Calculated results with some random noise added

approximate HSE06 gives the V_As defect with the Ga vacancy as its nearest neighbour in cubic GaAs a ε(0/-2) − E_V of 0.53 eV.
approximate HSE06 predicts that a complex of In at a Hf site and Sn at a Hf site in monoclinic HfO2 in P21/c (remark: the host may rearrange around In_Hf–Sn_Hf(+1)) has a E(+1/0) − E_VBM of 0.03 eV.